## GePd5In2 in I4/mmm
ML-DFT (r2SCAN) results
reflectivity at the dip wavelength: 49.9 %

## CuCaRh2Sn4 in Amm2
ML-DFT (r2SCAN) results
reflectivity at the dip wavelength: 45.4 %

## LaAu2In2 in P4/nmm
ML-DFT (r2SCAN) results
reflectivity at the dip wavelength: 42.1 %

## CaLaIn2 in P4/mmm
ML-DFT (r2SCAN) results
reflectivity at the dip wavelength: 58.4 %